{"compound": "TaDy4W4", "space_group": "I4/mmm, No. 139", "method": "ML-r2SCAN meta-GGA", "imaginary dielectric function ε2 (interband only) at 5 eV": 10.1}